Formula, Symmetry, Functional, Total (electronic + ionic) dielectric constant
NaCaAl12AsO21, Pnma, ML-r2SCAN+U and HSE06, 10
SrMoO4, "I41/a, No. 88", ML-r2SCAN+U, 9
Ag2PdBr6, P21/c, ML-r2SCAN and r2SCAN+rVV10, 11
Li2AcInSe4, Amm2, ML-r2SCAN and r2SCAN+rVV10, 14
Na3Hf2F14, "P-1, No. 2", ML-r2SCAN and HSE06, 7
K2EuNb5O15, Pbam, ML-r2SCAN, 66
BaPF7, "Pa-3, No. 205", ML-r2SCAN0, 6.3
SrGa2N2O, "P63mc, No. 186", ML-r2SCANh, 11